| Crystal | Functional | Remark | Result |
|---|---|---|---|
| I4/m CsAgO(110) on I41/a ZrGeO4(001) | ML-r2SCAN+rVV10 with HSE06 band edges | - | valence band step from ZrGeO<sub>4</sub> to CsAgO 2.58 eV |
| GeS(001) deposited on Ag<sub>2</sub>O(100) | ML-r2SCAN+rVV10 with HSE06 band edges | - | valence band step from Ag<sub>2</sub>O to GeS 0.44 eV |
| P63mc ZnO(10-10) on P4/nmm LaOBr(001), fit 2 | ML-r2SCAN+rVV10 with HSE06 band edges | - | valence band step from LaOBr to ZnO 1.17 eV |
| InN(10-10) deposited on Si<sub>2</sub>N<sub>2</sub>O(100), lattice match 2 | ML-r2SCAN+rVV10 with HSE06 band edges | - | valence band step from Si<sub>2</sub>N<sub>2</sub>O to InN 1.21 eV |
| cubic GaN(110) deposited on HgCdTe<sub>2</sub>(100) [zincblende (110)], lattice match 2 | ML-r2SCAN+rVV10 with HSE06 band edges | - | valence band step from HgCdTe<sub>2</sub> to GaN -1.34 eV |
| F-43m LiZnN(110) on P2/c GdTaO4(001) | ML-r2SCAN+rVV10 with HSE06 band edges | 4f levels left out | valence band step from GdTaO<sub>4</sub> to LiZnN 2.91 eV |
| cubic ZnS(110) deposited on trigonal La<sub>2</sub>O<sub>3</sub>(0001) | ML-r2SCAN+rVV10 with HSE06 band edges | - | valence band step from La<sub>2</sub>O<sub>3</sub> to ZnS 1.01 eV |
| Pnma GeS(100) on Fm-3m Rb2Se(110) | ML-r2SCAN+rVV10 with HSE06 band edges | - | valence band step from Rb<sub>2</sub>Se to GeS 0.50 eV |
| P21/m HfS3(001) on Pm-3m LaAlO3(110) | ML-r2SCAN+rVV10 with HSE06 band edges | - | valence band step from LaAlO<sub>3</sub> to HfS<sub>3</sub> 0.60 eV |
| RhF<sub>3</sub>(10-14) deposited on La<sub>2</sub>Si<sub>2</sub>O<sub>7</sub>(011) | ML-r2SCAN+rVV10 with HSE06 band edges | - | valence band step from La<sub>2</sub>Si<sub>2</sub>O<sub>7</sub> to RhF<sub>3</sub> 0.10 eV |
| ScNiBi(110) deposited on HfSiO<sub>4</sub>(100) | ML-r2SCAN+rVV10 with HSE06 band edges | - | valence band step from HfSiO<sub>4</sub> to ScNiBi 5.20 eV |
| ScAl<sub>3</sub>C<sub>3</sub>(0001) deposited on KInSe<sub>2</sub>(10-11) [R-3m], lattice match 2 | ML-r2SCAN+rVV10 with HSE06 band edges | - | valence band step from KInSe<sub>2</sub> to ScAl<sub>3</sub>C<sub>3</sub> 2.06 eV |
| PbBr<sub>2</sub>(001) deposited on AgLaOS(001) | ML-r2SCAN+rVV10 with HSE06 band edges | - | valence band step from AgLaOS to PbBr<sub>2</sub> -1.77 eV |
| PtS<sub>2</sub>(0001) deposited on Cu<sub>3</sub>NbS<sub>4</sub>(100) | ML-r2SCAN+rVV10 with HSE06 band edges | - | valence band step from Cu<sub>3</sub>NbS<sub>4</sub> to PtS<sub>2</sub> -0.15 eV |
| Zn<sub>2</sub>SnO<sub>4</sub>(101) [spinel (111)] deposited on Si(100), lattice match 3 | ML-r2SCAN+rVV10 with HSE06 band edges | - | valence band step from Si to Zn<sub>2</sub>SnO<sub>4</sub> -2.52 eV |
| I-42m Ag2BaGeS4(001) on Fm-3m Cs2TeCl6(100) | ML-r2SCAN+rVV10 with HSE06 band edges | - | valence band step from Cs<sub>2</sub>TeCl<sub>6</sub> to Ag<sub>2</sub>BaGeS<sub>4</sub> 1.21 eV |
| Pnnm RuSb2(101) on Pa-3 SnAs2(110) | ML-r2SCAN+rVV10 with HSE06 band edges | - | valence band step from SnAs<sub>2</sub> to RuSb<sub>2</sub> 0.01 eV |
| SrO(100) deposited on WS<sub>2</sub>(0001) | ML-r2SCAN+rVV10 with HSE06 band edges | - | valence band step from WS<sub>2</sub> to SrO 0.08 eV |
| cubic ZnS(110) deposited on GaAs(110) | ML-r2SCAN+rVV10 with HSE06 band edges | - | valence band step from GaAs to ZnS -1.57 eV |
| hexagonal GaN(10-10) deposited on CuBS<sub>2</sub>(101) | ML-r2SCAN+rVV10 with HSE06 band edges | - | valence band step from CuBS<sub>2</sub> to GaN -1.03 eV |
| Cmc21 Bi2GeO5(110) on P21/m HfSe3(001) | ML-r2SCAN+rVV10 with HSE06 band edges | - | valence band step from HfSe<sub>3</sub> to Bi<sub>2</sub>GeO<sub>5</sub> -0.35 eV |
| ScTaO<sub>4</sub>(010) deposited on SnSe(010) [Cmcm] | ML-r2SCAN+rVV10 with HSE06 band edges | - | valence band step from SnSe to ScTaO<sub>4</sub> -3.67 eV |
| NiTiO<sub>3</sub>(0001) deposited on YVO<sub>4</sub>(100) | ML-r2SCAN+rVV10 with HSE06 band edges | - | valence band step from YVO<sub>4</sub> to NiTiO<sub>3</sub> 1.69 eV |
| rhombohedral BaTiO<sub>3</sub>(11-20) deposited on SrHgO<sub>2</sub>(01-12) [P3<sub>1</sub>21] | ML-r2SCAN+rVV10 with HSE06 band edges | - | valence band step from SrHgO<sub>2</sub> to BaTiO<sub>3</sub> -0.39 eV |